Estimates, from a fitted model

Columns: ML-estimated volume per atom [Å³]; ML-estimated hardness [GPa]; ML-estimated formation enthalpy [eV/atom]; ML-estimated melting point [K]; ML-estimated highest Raman-active frequency [meV]
TmP2C2: 15.99 5.8 -0.32 1329 190
Li2AsTl (Fm-3m): 18.96 1.6 -0.49 922 38
Ag9Mn3Eu2As7: 19.72 2.0 -0.33 1125 28
Cs2HAsO4: 19.32 1.5 -1.79 907 210
YbRu2Sn2: 19.90 4.7 -0.43 1665 32
FeB2H8: 7.90 2.1 -0.03 461 340
AsMgRh5 (P4/mmm): 14.44 3.6 -0.36 1575 38
C3F10AsI (Pnma): 16.31 1.3 -1.60 305 170